Estimated by a model fitted to DFT

formula	functional	remark	result
rhombohedral MoB<sub>2</sub> (10-14)/orthorhombic Ag<sub>3</sub>Sn (100) interface	surrogate r2SCAN+rVV10	-	work per unit area to separate the interface into two free surfaces 2.2 J/m2
perovskite KMgH<sub>3</sub> (110)/2H-AgAlO<sub>2</sub> (10-10) interface	surrogate r2SCAN+rVV10	-	work per unit area to separate the interface into two free surfaces 0.8 J/m2
Ni (001)/NiSi (011) stack	surrogate r2SCAN+rVV10	this method has passed no lab check, and failed one on pairs that react	reversible work per unit area to separate the interface into two free surfaces 4.1 J/m2
cubic ThN (100)/tetragonal SrWO<sub>4</sub> (101) interface	surrogate r2SCAN+rVV10	this method failed a lab check: work of separation	work per unit area to separate the interface into two free surfaces 1 J/m2
Pm-3m NdB6(111) on Pm-3m TbZn(111)	surrogate r2SCAN+rVV10	-	work per unit area to separate the interface into two free surfaces 2.3 J/m2
cubic HfB<sub>12</sub> (111)/rhombohedral Ti<sub>5</sub>Al<sub>2</sub>C<sub>3</sub> (0001) interface	surrogate r2SCAN+rVV10	-	work per unit area to separate the interface into two free surfaces 8.2 J/m2
Pnma TiB(001) on P-3m1 Sb2Te(0001)	surrogate r2SCAN+rVV10	-	work per unit area to separate the interface into two free surfaces 2 J/m2
fergusonite PrNbO<sub>4</sub> (22-1)/rhombohedral CdCl<sub>2</sub> (0001) interface	surrogate r2SCAN+rVV10	-	work per unit area to separate the interface into two free surfaces 0.4 J/m2
tetragonal Sn (110)/cubic CuI (110) interface	surrogate r2SCAN+rVV10	this method failed a lab check: work of separation	work per unit area to separate the interface into two free surfaces 0.5 J/m2
fluorite CaF<sub>2</sub> (110)/monoclinic Cu<sub>2</sub>GeS<sub>3</sub> (010) interface	surrogate r2SCAN+rVV10	-	work per unit area to separate the interface into two free surfaces 0.8 J/m2
fcc Au (111)/orthorhombic Ag<sub>3</sub>AsS<sub>4</sub> (010) interface	surrogate r2SCAN+rVV10	this method failed a lab check: work of separation	work per unit area to separate the interface into two free surfaces 0.9 J/m2
Td-TaIrTe<sub>4</sub> (001)/WC-type ZrTe (11-20) interface	surrogate r2SCAN+rVV10	-	work per unit area to separate the interface into two free surfaces 0.9 J/m2
trigonal TiTe<sub>2</sub> (0001)/orthorhombic Ag<sub>2</sub>SO<sub>4</sub> (001) interface	surrogate r2SCAN+rVV10	this method failed a lab check: work of separation	work per unit area to separate the interface into two free surfaces 0.4 J/m2
hexagonal Pt<sub>2</sub>Si<sub>3</sub> (10-10)/cubic RuAl (100) interface	surrogate r2SCAN+rVV10	-	work per unit area to separate the interface into two free surfaces 4.9 J/m2
hexagonal AuSn (10-11)/stannite Cu<sub>2</sub>CdGeTe<sub>4</sub> (001) interface	surrogate r2SCAN+rVV10	this method failed a lab check: work of separation	work per unit area to separate the interface into two free surfaces 0.8 J/m2
tetragonal ZrO<sub>2</sub> (100)/orthorhombic NaAlF<sub>4</sub> (010) interface	surrogate r2SCAN+rVV10	-	work per unit area to separate the interface into two free surfaces 1.3 J/m2